Machine-learning estimates, not calculations

crystal  space group  case  theory  result
quartz-type GeO2  -  C substituting O and migrating via a O vacancy in the 0 charge state  ML-estimated HSE06  long-range migration barrier 3.17 eV
Si  Fd-3m  vanadium migration by the vacancy mechanism, diamond-cubic, on Si's site, paired with a vacancy of Si, charge 0  ML-DFT-r2SCAN  migration barrier 1.71 eV
monoclinic ZrO₂  P2₁/c  interstitial vanadium diffusion, doubly positive  surrogate r²SCAN  migration barrier 2.71 eV
SiC  -  substitutional Zr on the C sublattice diffusing with a C vacancy, q = 0, 3C  ML-r2SCAN  migration barrier 5.54 eV
BAs  -  Ta_i in charge state +1, zinc-blende  ML-r2SCAN  rate-limiting migration barrier 1.96 eV
monoclinic HfO2  -  diffusing Ti interstitials, q = +3  ML-estimated r2SCAN  migration barrier 2.61 eV
bixbyite Sc2O3  -  0 state of the Cu interstitial  estimated r2SCAN  activation energy for migration 0.75 eV
zinc-blende ZnS  F-43m, cubic  diffusion of interstitial vanadium, q = 0  ML-HSE06  migration barrier 1.08 eV
zinc-blende ZnTe  -  Si interstitial with charge +2  estimated r2SCAN  rate-limiting migration barrier 0.79 eV
GaSb  -  Zr interstitial carrying total charge +2, zinc-blende  ML-predicted r2SCAN  migration barrier 1.53 eV
wurtzite BeO  -  +3 state of La(i)  estimated r2SCAN  rate-limiting migration barrier 2.54 eV
Ir  Fm-3m  vacancy-mediated Nb_Ir (V_Ir partner), fcc  ML-r2SCAN  rate-limiting migration barrier 2.47 eV
AlAs  -  W interstitial [+3], zinc-blende  estimated HSE06  hopping barrier for long-range diffusion 1.95 eV
CdTe  -  interstitial W atom carrying total charge +6, zinc-blende  surrogate HSE06  migration barrier 1.76 eV
SnO2  -  I on interstitial sites in the +3 charge state, rutile  estimated r2SCAN  hopping barrier for long-range diffusion 1.18 eV
zinc-blende ZnSe  -  -2 state of S in interstitial configuration  ML-r2SCAN  migration barrier 1.16 eV
AlN  -  N-site Se with an adjacent N vacancy with charge 0, wurtzite  ML-predicted HSE06  activation energy for migration 5.12 eV